Approximate values: calculated results with some random noise added.

The dopant segregation energy referenced to the bulk for C for Ge in the film (site 1, with 3 Ni and 2 Ge as neighbours) at a contact of amorphous Ni0.50Ge0.50 on Ge, sample 3, according to approximate r²SCAN (VASP, relaxed), is about -0.1 eV.
The approximate r²SCAN (VASP, relaxed) data give the dopant segregation energy referenced to the bulk for the gallium dopant replacing silicon at site 4 of atomic plane 3 (coordinated by 4 Si) at the interface between silicon and amorphous Co$_{0.50}$Si$_{0.50}$, sample 3 as about -0.4 eV.
For the phosphorus dopant replacing silicon at site 1 of atomic plane 3 (coordinated by 4 Si) at the interface between silicon and amorphous Zr$_{0.50}$Si$_{0.50}$, sample 3, the dopant segregation energy referenced to the bulk expected from approximate r²SCAN (VASP, relaxed) is about -0.19 eV.
For substitutional As on Si site 3 (1 Ti, 2 Ge and 2 Si neighbors) in plane 2 of the amorphous Ti$_{0.62}$(Si,Ge)0.38/Si$_{0.5}$Ge$_{0.5}$ interface (sample 2), we find the approximate r²SCAN (Ansatz, on VASP's structure) dopant segregation energy referenced to the bulk to be -0.9 eV.
For the antimony dopant replacing silicon at site 1 of atomic plane 4 (coordinated by 4 Si) at the interface between silicon and amorphous Mo$_{0.33}$Si$_{0.67}$, sample 2, approximate r²SCAN (VASP, relaxed) gives the dopant segregation energy referenced to the bulk as -0.46 eV.
The approximate r²SCAN (Ansatz, unrelaxed) dopant segregation energy referenced to the bulk for the selenium dopant replacing silicon at site 1 of atomic plane 2 (coordinated by 4 Si) at the interface between silicon and amorphous Ti$_{0.50}$Si$_{0.50}$, sample 1 is -1.04 eV.
The short answer is that the approximate r²SCAN (VASP, relaxed) dopant segregation energy referenced to the bulk for the boron dopant replacing silicon at site 1 of atomic plane 5 (coordinated by 4 Si) at the interface between silicon and amorphous Ti$_{0.50}$Si$_{0.50}$, sample 23 is about -0.53 eV.
At the approximate HSE06 with spin–orbit coupling level, the dopant segregation energy referenced to the bulk for the C impurity occupying Ge site 3 in the amorphous Ni$_{0.50}$Ge$_{0.50}$ contact film on Ge (sample 1, neighbouring atoms: 1 Ni and 3 Ge) is about -0.75 eV.
The predicted dopant segregation energy referenced to the bulk for C_Ge at the a-Ti$_{0.50}$(Si,Ge)0.50/Si$_{0.5}$Ge$_{0.5}$ interface (wide sample 6, plane 1, site 6, neighbors: 1 Ti, 1 Ge, 2 Si), using approximate HSE06 with spin–orbit coupling, is about -0.68 eV.
